ML-HSE06+D3 gives Mg<sub>3</sub>Al<sub>2</sub>Te<sub>3</sub>N<sub>2</sub> (space group R3m) an estimated least direct gap of 1.80 eV.
ML-r²SCAN predicts that AgNb<sub>2</sub>Te<sub>4</sub> (space group Pm) has a width of hyperbolic range of 0.001 eV.
ML-r2SCAN + SOC gives Cu2CdCoTe2S2 (space group C2) a valence spin splitting of 6.89 meV.
ML-r²SCAN predicts that Cs<sub>3</sub>Ti<sub>2</sub>O<sub>2</sub>Br<sub>7</sub> (-1 1 1) (space group P1) has a filled surface states above valence top of 0.217 eV.
ML-r2SCAN+rVV10 gives Pt (001) on top of Ni<sub>2</sub>Si (101) (remark: this method failed a lab check) a contact angle of 39 degrees.
ML-r²SCAN predicts that Sr2ZnY3 (space group Cm) has a lowest plasma frequency of 1.07 eV.
ML-r²SCAN predicts that BaRa<sub>9</sub>Hf<sub>3</sub>Zr<sub>12</sub>O<sub>40</sub> (space group P-3m1) has a vibrational free energy (1000 K) of -279 meV/atom.
ML-r2SCAN+rVV10 predicts that amorphous Al<sub>68</sub>H<sub>32</sub> (mass density 1.827 g cm⁻³) (remark: a learned potential made the glass; the potential biases the coordination) has a mean coordination of 5.5.